Crystal, Space group, Method, Result
NaHF2, R-3m, ML-r²SCAN, bulk modulus B 29 GPa
Sr₂OsN₄, P2₁/m, ML-r²SCAN+SOC, r2SCAN band gap with spin-orbit coupling 2.20 eV
Fe7Rh2Al, P4/mmm, ML-r²SCAN, Re εr at 633 nm wavelength -3.4
LaMg3, Pm-3m, ML-r²SCAN, vibrational free energy at 298 K -28 meV atom⁻¹
La₂Ni₉Mo₃S₆, P3̄m1, ML-r²SCAN, ρλ figure of merit along the worst transport axis 75 ×10⁻¹⁶ Ω m²
Ca₂MgCu₃, R3̄m, ML-r²SCAN, hyperbolic bandwidth 0.000 eV
AlGaAs (62.5% Al)–InGaAs (75% In) heterointerface on a (001) InP substrate, -, ML-HSE06+SOC, predicted bandgap of Al₀.₆₂₅Ga₀.₃₇₅As 1.53 eV
Zr₆IrZn₁₂, R3̄, ML-r²SCAN, unscreened free-carrier plasma energy ħω_p 2.26 eV
ordered In₀.₂₅Ga₀.₇₅P, Cm, ML-r²SCAN, electron DOS mass mde 0.220 m₀
Ti₃Ni₁₂In, I4/mmm, ML-r²SCAN, R(633 nm) 66.9 %
Mo₂NbZn, R3̄, ML-r²SCAN, imaginary dielectric function ε2 (interband only) at 3 eV 24.1
YNb₃HgS₈, P6̄m2, ML-r²SCAN, average speed of sound 2.42 km s⁻¹
Nd₄La₂O₉, P2₁/c, ML-r²SCAN shifted to the HSE06 gap, limiting efficiency of a 0.5-micrometre-thick solar cell based on the direct absorption spectrum 0.0 %
HfPaSe, P4/nmm, ML-r²SCAN, negative of the ratio of the real to the imaginary part of the permittivity at 633 nm 0.06
Zr7Ti28CoMo7Pt2, Pmm2, ML-r²SCAN, lowest unscreened intraband plasma energy over electric-field directions 1.70 eV
Hf3Mn2Ga6, Pmmn, ML-r²SCAN, imaginary dielectric function ε2 (interband only) at 1.5 eV 27.1